Approximate values: calculated results with some random noise added.

Note that the approximate PBE0 transition level above valence band (-4/-5) for Ga on Hf's site next to Ta on Hf's site in HfZrO4 (Pc, an ordered alloy) (remark: some electrons of Ga_Hf–Ta_Hf(-4) may be the host's own; some electrons of Ga_Hf–Ta_Hf(-5) may be the host's own; Ga_Hf–Ta_Hf(-5) may not be converged; the host may rearrange around Ga_Hf–Ta_Hf(-5); the host may rearrange around Ga_Hf–Ta_Hf(-4)) is 6.1 eV.
Turning to a bilayer with MoSe2 on top of Mo0.75W0.25Te2 (remark: this method failed a lab check: barrier for holes), the approximate r2SCAN+rVV10 with HSE06 band edges hole barrier from the lower sheet into the upper amounts to about 0.78 eV.
According to approximate HSE06, the binding energy (positive if they attract) (between neutral defects) for selenium replacing phosphorus neighboring sulfur replacing phosphorus in In1 P1 equals -0.4 eV.
In approximate HSE06, the binding energy (positive if they attract) (between neutral defects) associated with a gallium vacancy defect neighboring indium replacing gallium in beta-Ga2O3 (remark: In_Ga–v_Ga can rearrange into a lower defect; v_Ga can rearrange into a lower defect) is 0.5 eV.
What does approximate r2SCAN (VASP, relaxed) give for the shift of the electron barrier of the Ga dopant occupying Si site 1 in layer 2 of an amorphous Ti0.50(Si,Ge)0.50 contact to Si0.5Ge0.5 (3 Ge and 1 Si nearest neighbors, sample 4)? about 0.2 eV.
Approximate r²SCAN predicts the upper bound on the migration barrier (in all three dimensions) for interstitial fluorine (F_i) diffusion in α-quartz GeO2 (q = -1) to be about 0.42 eV.
